Estimated by a model fitted to DFT

* alpha-alumina, Na_i-Si_O complex: ML-estimated DFT-HSE06 (remark: shallow levels aren't counted) transition level above valence band (0/-1) 4.73 eV
* α-quartz silica, Ge_Si-Be_Si complex: estimated DFT-HSE06 (remark: shallow levels aren't counted) transition level above valence band (0/-1) 2.15 eV
* monoclinic hafnium oxide, Te_O-B_Hf complex: ML-estimated DFT-HSE06 (remark: shallow levels aren't counted) transition level above valence band (+1/-1) 2.51 eV
* 4H-silicon carbide, F_C-B_Si complex: ML-predicted DFT-HSE06 (remark: shallow levels aren't counted) transition level above valence band (+1/0) 1.9 eV
* HfZrO4 (Pc), In on Hf's site next to N on O's site, an ordered alloy: ML-predicted DFT-HSE06 (remark: shallow levels aren't counted) transition level above valence band (+1/0) 2.06 eV